All values below are estimates from a machine-learned model of what the named method would give, not calculations or measurements. Some random noise has been added.

Note that the ML-estimated hybrid DFT (HSE06) pair binding energy for neutral defects (energy released on pairing) for Hf on Be's site next to interstitial Na in wurtzite BeO (P63mc) is about 0.2 eV.
System: the complex formed by an interstitial vanadium atom and a Ba substitutional on Sn in rutile stannic oxide; functional: ML-estimated hybrid DFT (HSE06); binding energy (positive if they attract) (between neutral defects): 5.4 eV.
When a vacancy–Sb defect pair (V_{O}–Sb_{Zn}) in IGZO (P2/m, monoclinic, ordered alloy) is treated with ML-estimated hybrid DFT (HSE06), the binding energy (positive if they attract) (between neutral defects) is about 1.4 eV.
Evaluating the association energy (neutral defects, positive = bound) for fluorine on the arsenic site adjacent to a sulfur interstitial in CuAu-I ordered InGaAs$_2$ (ordered alloy structure) with ML-estimated hybrid DFT (HSE06) gives 2.9 eV.
Method: ML-estimated hybrid DFT (HSE06); property: binding energy (positive if they attract) (between neutral defects); structure: a Fᵢ-As(O) pair in bixbyite indium(III) oxide; value: 0.9 eV.
For a system consisting of the W–Pd complex (W_i–Pd_i) in anatase titania, the ML-estimated hybrid DFT (HSE06) Eb (neutral defects, positive = bound) is 0.6 eV.
For a vacancy of Zn next to interstitial Ru in wurtzite ZnO (P63mc), the complex binding energy (positive if bound) for neutral defects at the ML-estimated hybrid DFT (HSE06) level of theory is 6.00 eV.
ML-estimated hybrid DFT (HSE06) puts the E$_{bind}$ for neutral pair from neutral constituents (positive if bound) for the Cl–W complex ($\mathrm{Cl_{C}}$–$\mathrm{W_{i}}$) in 4H-silicon carbide at 1.94 eV.
